Approximate values: calculated results with some random noise added.

In approximate r2SCAN+rVV10 with HSE06 band edges, the conduction-band offset (ZnS minus Ca2SnO4) associated with Pbam Ca2SnO4(101) with a F-43m ZnS(110) overlayer is about -0.06 eV.
With exchange and correlation described by approximate r2SCAN, the ΔE_seg (InP bulk → interface) for beryllium substituted for aluminum or indium at the interface between In0.5Al0.5As and the InP(001) substrate (0.72·10¹⁴ at./cm²) is -0.1 eV.
System: Ia-3 Mg3P2(110) with an I4/mmm Sr4As2O(001) overlayer; functional: approximate r2SCAN+rVV10 with HSE06 band edges; valence-band offset (Sr4As2O minus Mg3P2): about 1.03 eV.
For Si0.5Ge0.5 on (110) Si with Zn substitution for either Ge or Si at the interface (1.19·10¹⁴ at./cm²) (remark: the alloy is an ordered stand-in), the approximate HSE06 ΔE_seg (Si0.5Ge0.5 bulk → interface) is about 0.03 eV.
The approximate HSE06 + SOC value of the change in electron barrier height (ΔΦ_B,n) for the B-on-Si substitution with 2 Ti, 2 Ge and 2 Si neighbours at the a-Ti0.33(Si,Ge)0.67-on-Si0.5Ge0.5 contact (layer 1, site 2, sample 4) is about 0.18 eV.
For reference, the approximate r2SCAN 3D migration energy E_m (upper bound) for vanadium migration by the interstitial mechanism in GeO2 (P42/mnm, rutile, charge +2, unpaired electrons: 3) is about 1.65 eV.
The approximate r2SCAN (VASP, relaxed, spin orbit: False) number for the change in electron barrier height (ΔΦ_B,n) of Sb for Si in plane 3 (site 1, with 4 Si as neighbours) at a contact of amorphous Ti0.50Si0.50 on Si, sample 7 is -0.51 eV.
For a fluorine substitutional on oxygen complexed with a vacancy on the oxygen sublattice (F_O–V_O) in theta-Al2O3, the pairing energy for neutral defects (positive means attraction) expected from approximate HSE06 is 0.61 eV.
According to approximate PBE0, the trap level E_t − E_v (3+/2+) for an oxygen–yttrium divacancy (V_O–V_Y) in cubic Y2O3 (remark: the host may rearrange around v_O–v_Y(+3); the host may rearrange around v_O–v_Y(+2)) equals 0.93 eV.
